At the ML-r²SCAN level, PdTe2/Ge(110) shows a specific interface energy γi of 0.56 J m-2. At the ML-r²SCAN level, Hf2Au/Ge(001) shows a specific interface energy γi of 0.35 J m-2. According to ML-r²SCAN, LaCu2 on ZnO(0001) has a specific interface energy γi of -3.82 J m-2. At the ML-r²SCAN level, VIr3 on AlAs(110) shows a specific interface energy γi of 1.06 J m-2. At the ML-r²SCAN level, Tm/AlGaN2(000-1) shows a specific interface energy γi of -2.28 J m-2. According to ML-r²SCAN, NiAl/AlN(000-1) has a specific interface energy γi of 2.14 J m-2. According to ML-r²SCAN, YGe/AlGaSb2(001) has a specific interface energy γi of 0.08 J m-2. According to ML-r²SCAN, SrGe/InAlAs2(001) has a specific interface energy γi of -0.41 J m-2. At the ML-r²SCAN level, Cr3Ga on Ga2AsP(110) shows a specific interface energy γi of 1.62 J m-2. According to ML-r²SCAN, ScB12/GaAs(110) has a specific interface energy γi of 1.65 J m-2. According to ML-r²SCAN, Pt2Si/GaAs(001) has a specific interface energy γi of 0.86 J m-2. According to ML-r²SCAN, CoIn2/Ge(110) has a specific interface energy γi of 0.62 J m-2. At the ML-r²SCAN level, ZrSi2/GaP(001) shows a specific interface energy γi of 0.14 J m-2. According to ML-r²SCAN, W2B/Ga2AsSb(110) has a specific interface energy γi of 1.89 J m-2. According to ML-r²SCAN, ScRh/BeTe(110) has a specific interface energy γi of 0.37 J m-2. At the ML-r²SCAN level, TiFe2/InAlAs2(110) shows a specific interface energy γi of 1.74 J m-2. At the ML-r²SCAN level, GdB2/InGaP2(110) shows a specific interface energy γi of -0.07 J m-2. According to ML-r²SCAN, Pd2Si/AlGaN2(0001) has a specific interface energy γi of 1.75 J m-2. At the ML-r²SCAN level, TiSb on AlGaN2(000-1) shows a specific interface energy γi of 0.19 J m-2. According to ML-r²SCAN, Zr2Pd/GaP(001) has a specific interface energy γi of -0.69 J m-2. At the ML-r²SCAN level, LaRh3/Ge(111) shows a specific interface energy γi of -0.75 J m-2. According to ML-r²SCAN, MgRh/Si(001), with segregated Zr has a specific interface energy γi of -0.79 J m-2. At the ML-r²SCAN level, Sr5Si3/AlAs(001) shows a specific interface energy γi of -0.58 J m-2. At the ML-r²SCAN level, LuSi/ZnO(000-1) shows a specific interface energy γi of -5.40 J m-2.